Machine-learning estimates, not calculations

## Pm-3m YZn(100) on P4_2/mmc PtS(101)
ML-predicted r²SCAN+rVV10 results
remark: this method failed a lab check: work of separation
work of separation: 3.62 J/m²

## P4/mmm FePt(001) on I-4 ZnAl2Te4(100)
ML-predicted r²SCAN+rVV10 results
remark: this method failed a lab check: work of separation
work of separation: 1.66 J/m²

## NiAl(110) deposited on MgCO3(10−14)
ML-predicted r²SCAN+rVV10 results
remark: this method failed a lab check: a work of adhesion's change between two substrates
work of separation: 0.48 J/m²

## P63/mmc CuS(0001) on R-3m AgScO2(0001)
ML-predicted r²SCAN+rVV10 results
remark: this method failed a lab check: work of separation
work of separation: 1.32 J/m²

## P4/mmm FePd(001) on P4_2/mnm IrO2(100)
ML-predicted r²SCAN+rVV10 results
work of separation: 5.14 J/m²

## Pt(001) deposited on Ti-terminated Ti3SiC2(0001)
ML-predicted r²SCAN+rVV10 results
remark: this method has passed no lab check, and failed one on pairs that react
work of separation: 6.78 J/m²

## Fm-3m ScSe(100) on P-3m1 MgBr2(0001)
ML-predicted r²SCAN+rVV10 results
remark: this method failed a lab check: work of separation
work of separation: 0.28 J/m²

## Pm-3m NbIr3(110) on I-42d CuGaSe2(110)
ML-predicted r²SCAN+rVV10 results
remark: this method failed a lab check: work of separation
work of separation: 2.83 J/m²